Approximate values: calculated results with some random noise added.

Within approximate r2SCAN (VASP, relaxed), the shift of the electron barrier for Ga for Ge in the film (site 10, with 8 Ti and 1 Si as neighbours) at a contact of amorphous Ti0.62(Si,Ge)0.38 on Si0.5Ge0.5, sample 1 comes to about -0.11 eV.
With exchange and correlation described by approximate HSE06, the transition level above valence band (+2/+1) for the (V_O–Al_Zr) defect complex in HZO (HfZrO₄) (Pc, ordered alloy structure) is 0.70 eV.
For the (P_Si–As_Si) defect complex in alpha-quartz silicon dioxide (P3₂21), we find the approximate r2SCAN metastable transition level above valence band (+2/+1) to be 1.67 eV.
The value we adopt for the approximate HSE06 top of the highest hop in which the guest moves of vacancy-mediated Al diffusion on the Si sublattice in 3C-silicon carbide (q = -2, unpaired electrons: 3) (remark: The lowest form has the vacancy as far from the guest as the definition allows, so they may repel, and be kept together only by the definition; If the spin changes on the way, to 1 unpaired electrons, the barrier in r2SCAN could be as low as 3.68 eV; If the spin changes on the way, to 1 unpaired electrons, the barrier in HSE06 could be as low as 3.61 eV) is 3.2 eV.
For the segregation energy from the bulk for P_Si at the a-Ti₀.₅₀(Si,Ge)0.50/Si₀.₅Ge₀.₅ contact (wide sample 4, layer 5, site 3, nearest neighbors: 4 Si), the approximate r2SCAN (VASP, unrelaxed, cells: 2) value is -0.72 eV.
The valence offset (film less substrate) that approximate r2SCAN+rVV10 with HSE06 band edges assigns to the In₄Sn₃O₁₂(001)/Cu₂SiS₃(010) interface is -2.1 eV.
The approximate r2SCAN+rVV10 with HSE06 band edges conduction offset (film less substrate) for the Li₃PO₄(100)/BaMg₂Bi₂(101̄1) interface is 2.79 eV.
Within approximate HSE06, the transition level above valence band (0/-1) for the (Cuᵢ–Ba_Hf) defect complex in baddeleyite-type hafnium dioxide comes to 3.00 eV.
Estimated binding energy (positive if they attract) (between neutral defects) for the (N_O–F_O) defect complex in α-quartz germanium oxide (P3₁21) (remark: F_O–N_O(0) has rearranged away from the named sites) (approximate HSE06): about 4.52 eV.
If approximate r2SCAN (Ansatz, on a learned potential's structure, coarse mesh) is used for a (10-15) grain boundary in Ru with C in hole 1 and C in hole 3 and O for its tight atom, the resulting segregation energy per defect is -1.82 eV.
Estimated unrelaxed work of separation for 1L-SnS₂ supported on V(110) (remark: the sheet didn't stay whole) (approximate r2SCAN+rVV10): about 8.6 J/m².
Using approximate HSE06, we find that the transition level above valence band (+1/0) for the (O_C–C_Si) defect complex in 3C-silicon carbide (remark: at or just beyond a band edge in HSE06) is 2.0 eV.
